Surrogate-model predictions for materials that may not exist (not first-principles results):

Sc4Se5S [No. 12], temperature: 300 K
functional: ML-r2SCAN
four-phonon percentage of the total scattering rate of heat-carrying phonons: 6.6

Mg3Ir8B6 [No. 69]
functional: ML-r2SCAN
average interband ε₂ between 800 and 2500 nm: 24.5

La2AlGa7 [P-4m2]
functional: ML-r2SCAN
imaginary dielectric function ε2 (interband only) at 1.5 eV: 33.7

SeCo3Ga4 [P4/mmm]
functional: ML-r2SCAN
negative ratio of transverse to axial strain: 0.287

Hf8Sc3Cu4Si3 [No. 12]
functional: ML-r2SCAN
imaginary dielectric function ε2 (interband only) at 0.75 eV: 49.4

Si4AsO3 [No. 166]
functional: ML-r2SCAN+rVV10
magnetic moment: 0.000 Bohr magnetons per atom

Y2Pd5Pt5 [No. 166]
functional: ML-r2SCAN
reflectivity at 633 nm: 63.8 %

CrCoIr2 [No. 2]
functional: ML-r2SCAN
average sound velocity: 3.31 km s⁻¹